1. Mo(110) on ZrO2-ended BaZrO3(001) (cubic perovskite structure): ML-r²SCAN+rVV10 with HSE06 band edges Schottky barrier Φn 1.10 eV
2. Mo(110) on YF3(010) (β-YF3 structure): ML-r²SCAN+rVV10 with HSE06 band edges Schottky barrier Φn 3.44 eV
3. CuZn(110) coating on CeO₂(110): ML-r²SCAN+rVV10 with HSE06 band edges Schottky barrier Φn 0.89 eV
4. Au(001) coating on AlPO₄(101̄2): ML-r²SCAN+rVV10 with HSE06 band edges Schottky barrier Φn 3.31 eV